crystal	symmetry	system	theory	result
BaCuTaS₄	P2₁/m	-	ML-r2SCAN+rVV10	m_e* 1.5 m_0
Ti₄V₃Fe₂Pd₃	I4̄3m	(100) surface	ML-r2SCAN	surface energy γ 2.2 J/m^2